## CsMg2Ag3 [Cmcm]
ML-DFT (r2SCAN) results
CIE 1976 lightness: 86.3

## YRhNiGe2 [I-4m2]
ML-DFT (r2SCAN) results
CIE 1976 lightness: 72.5

## ZrNb2Cr3 [Fddd]
ML-DFT (r2SCAN) results
CIE 1976 lightness: 79.5

## Ni4ZnSn [Pmc21]
ML-DFT (r2SCAN) results
CIE 1976 lightness: 78.2

## Y5BiN4 [Immm]
ML-r2SCAN+rVV10 results
CIE 1976 lightness: 59.9

## HgGeRu [P21/c]
ML-DFT (r2SCAN) results
CIE 1976 lightness: 74.5

## AgLaGa [C2/m]
ML-DFT (r2SCAN) results
CIE 1976 lightness: 79.2

## Fe3RhBe4 [P4/mmm]
ML-DFT (r2SCAN) results
CIE 1976 lightness: 79.1

## Ta4GeC2P [P-6m2]
ML-DFT (r2SCAN) results
CIE 1976 lightness: 78.0

## RuRhCuSi [F-43m]
ML-DFT (r2SCAN) results
CIE 1976 lightness: 75.2

## CsHg2 [Imma]
ML-DFT (r2SCAN) results
CIE 1976 lightness: 50.5

## Ba2PdIr2 [C2/m]
ML-DFT (r2SCAN) results
CIE 1976 lightness: 72.9